Output of a DFT surrogate for possibly hypothetical materials.

Q: What does ML-r2SCAN meta-GGA give for Cu<sub>6</sub>Ga<sub>2</sub>Pd<sub>4</sub>Rh<sub>2</sub>YZr [P3m1, trigonal]?
A: The DOS(E<sub>F</sub>) is 0.388 per eV per atom.

Q: What does ML-r2SCAN meta-GGA give for LaMnPd<sub>9</sub>SiZn<sub>6</sub> [Imm2, orthorhombic]?
A: The elastic modulus is 108 GPa.

Q: What does ML-r2SCAN+rVV10 give for CdK<sub>4</sub>N<sub>2</sub>P<sub>4</sub>Zn [P2<sub>1</sub>/c, monoclinic] (300 K)?
A: The heat-capacity-weighted anharmonic phonon linewidth as a percentage of frequency is 4.58.

Task: estimate the ML-r2SCAN meta-GGA result for Ga<sub>2</sub>La [P6/mmm, hexagonal].
Answer: lowest bare plasma energy over all polarisations 3.45 eV

Task: estimate the ML-r2SCAN meta-GGA result for a manganese(II) tantalate(001) slab [P4<sub>1</sub>2<sub>1</sub>2, tetragonal].
Answer: E − E<sub>VBM</sub> of occupied surface states 0.347 eV

Q: What does ML-r2SCAN meta-GGA give for Au<sub>7</sub>Ca<sub>2</sub>InLi [Pn-3, cubic]?
A: The lightness in the CIE L*a*b* color space is 84.3.

Task: estimate the ML-r2SCAN meta-GGA result for Ca<sub>2</sub>Sr<sub>2</sub>Tl<sub>2</sub>Zn<sub>3</sub> [Ima2, orthorhombic].
Answer: reflectivity for light of wavelength 650 nm 64.2 %

Task: estimate the ML-r2SCAN+U and HSE06 result for NdP2O7 [P21].
Answer: elastic stiffness constant C<sub>33</sub> 80 GPa